Output of a DFT surrogate for real and hypothetical materials

1. Pm-3m VIr3(100) on F-43m GaN(110): ML-r²SCAN+rVV10 with HSE06 band edges (remark: this method failed a lab check) n-type Schottky barrier height 0.91 eV
2. Cmcm NiB(111) on I-42d ZnSnSb2(110), fit 3: ML-r²SCAN+rVV10 with HSE06 band edges (remark: this method failed a lab check) n-type Schottky barrier height 0.20 eV
3. Pmmn CuTe(001) on I41/amd ZrSiO4(110): ML-r²SCAN+rVV10 with HSE06 band edges (remark: this method failed a lab check) n-type Schottky barrier height 1.97 eV
4. P6/mmm NbB2(10-11) on R-3m CdCl2(0001): ML-r²SCAN+rVV10 with HSE06 band edges (remark: this method failed a lab check) n-type Schottky barrier height 0.25 eV
5. NbAs(001) (I41md)/SiC2N4(100) (Pn-3m) interface: ML-r²SCAN+rVV10 with HSE06 band edges (remark: this method failed a lab check) n-type Schottky barrier height 2.86 eV
6. Ho(10-10) (P63/mmc)/NaBiO3(0001) (R-3) interface: ML-r²SCAN+rVV10 with HSE06 band edges (remark: this method failed a lab check; 4f levels left out) n-type Schottky barrier height -0.53 eV
7. Ir(100) (Fm-3m)/Bi2OS2(001) (P4/nmm) interface: ML-r²SCAN+rVV10 with HSE06 band edges (remark: this method failed a lab check) n-type Schottky barrier height -0.27 eV
8. Fd-3m Fe3O4(111) on I-42d SiO2(101): ML-r²SCAN+rVV10 with HSE06 band edges (remark: this method failed a lab check) n-type Schottky barrier height 3.31 eV
9. Fm-3m Au(111) on P-62m SrAs(10-10): ML-r²SCAN+rVV10 with HSE06 band edges (remark: this method failed a lab check) n-type Schottky barrier height 0.08 eV
10. NdCd(110) (Pm-3m)/BaBr2(100) (Pnma) interface: ML-r²SCAN+rVV10 with HSE06 band edges (remark: this method failed a lab check; 4f levels left out) n-type Schottky barrier height 1.14 eV
11. TiW(100) (Fd-3m) [bcc (100)]/ZnSiO3(100) (C2/c) interface: ML-r²SCAN+rVV10 with HSE06 band edges (remark: this method failed a lab check) n-type Schottky barrier height 0.87 eV
12. R-3m Pt3Te4(0001) on Fm-3m CaO(100), fit 2: ML-r²SCAN+rVV10 with HSE06 band edges (remark: this method failed a lab check) n-type Schottky barrier height 4.18 eV
13. TiC(100) (Fm-3m)/InVO4(011) (Cmcm) interface: ML-r²SCAN+rVV10 with HSE06 band edges (remark: this method failed a lab check) n-type Schottky barrier height 1.26 eV
14. P-6m2 NbN(10-10) on Pnma SrGd2O4(001): ML-r²SCAN+rVV10 with HSE06 band edges (remark: this method failed a lab check; 4f levels left out) n-type Schottky barrier height 2.47 eV
15. HfTe3(001) (P21/m)/ZnAl2O4(110) (Fd-3m) interface, fit 4: ML-r²SCAN+rVV10 with HSE06 band edges (remark: this method failed a lab check) n-type Schottky barrier height 3.01 eV
16. Zr2Si(101) (I4/mcm)/AlN(11-20) (P63mc) interface: ML-r²SCAN+rVV10 with HSE06 band edges (remark: this method failed a lab check) n-type Schottky barrier height 2.50 eV
17. TiSb2(101) (I4/mcm)/SrAs(10-10) (P-62m) interface: ML-r²SCAN+rVV10 with HSE06 band edges (remark: this method failed a lab check) n-type Schottky barrier height -0.03 eV
18. TaAs2(20-1) (C2/m)/KCl(100) (Fm-3m) interface: ML-r²SCAN+rVV10 with HSE06 band edges (remark: this method failed a lab check) n-type Schottky barrier height 4.02 eV
19. Ni3Sn4(100) (C2/m)/Te4O9(0001) (R-3) interface: ML-r²SCAN+rVV10 with HSE06 band edges (remark: this method failed a lab check) n-type Schottky barrier height 0.64 eV
20. P63/mmc Zr(0001) on Fm-3m GeTe(100): ML-r²SCAN+rVV10 with HSE06 band edges (remark: this method failed a lab check) n-type Schottky barrier height 0.31 eV
21. Ti2InN(0001) (P63/mmc)/SrN2O6(111) (Pa-3) interface: ML-r²SCAN+rVV10 with HSE06 band edges (remark: this method failed a lab check) n-type Schottky barrier height 1.05 eV
22. NiSi2(111) (Fm-3m)/La2O2S(0001) (P-3m1) interface: ML-r²SCAN+rVV10 with HSE06 band edges (remark: this method failed a lab check) n-type Schottky barrier height 1.02 eV
23. P63/mmc Hf(10-10) on I4/mmm La2O2Te(102): ML-r²SCAN+rVV10 with HSE06 band edges (remark: this method failed a lab check) n-type Schottky barrier height 0.79 eV
24. ThN(110) (Fm-3m)/TiCoSb(110) (F-43m) interface: ML-r²SCAN+rVV10 with HSE06 band edges (remark: this method failed a lab check) n-type Schottky barrier height 0.64 eV